Estimated by a model fitted to DFT

{"compound": "Pm-3m HoTl(110) on Pm-3m ScRh3(111)", "method": "surrogate r²SCAN+rVV10", "work of separation [J m⁻²]": 3.31}
{"compound": "P42/mnm RuO2(100) on Fd-3m LiZn(110)", "method": "surrogate r²SCAN+rVV10", "work of separation [J m⁻²]": 3.01}
{"compound": "Cu(110) deposited on B6As(10-11)", "method": "surrogate r²SCAN+rVV10", "remark": "this method failed a lab check: work of separation", "work of separation [J m⁻²]": 2.49}
{"compound": "Pt2B(0001) deposited on Ti3AlC2(0001)", "method": "surrogate r²SCAN+rVV10", "work of separation [J m⁻²]": 5.98}
{"compound": "LaCu2(10-11) deposited on Ba2ZnN2(001)", "method": "surrogate r²SCAN+rVV10", "remark": "this method failed a lab check: work of separation", "work of separation [J m⁻²]": 1.23}
{"compound": "Co2AlSi2(11-20) deposited on Pt2Ge3(100)", "method": "surrogate r²SCAN+rVV10", "work of separation [J m⁻²]": 2.74}
{"compound": "BeS(110) deposited on AgYTe2(001)", "method": "surrogate r²SCAN+rVV10", "work of separation [J m⁻²]": 0.32}
{"compound": "Al(100) deposited on ScAl3(110)", "method": "surrogate r²SCAN+rVV10", "work of separation [J m⁻²]": 2.31}